## Ca2FeRhY4 [Amm2]
ML-DFT-r2SCAN results
average sound velocity: 2.4 km/s

## Sr2CaHo2InGa3S12 [I-4]
ML-DFT-r2SCAN results
average sound velocity: 2.7 km/s

## Ca2ScTaP4 [P2/m]
ML-DFT-r2SCAN results
average sound velocity: 4.0 km/s

## sodium tin fluoride (Na3SnF9) [C2/c]
ML-DFT-r2SCAN results
average sound velocity: 2.3 km/s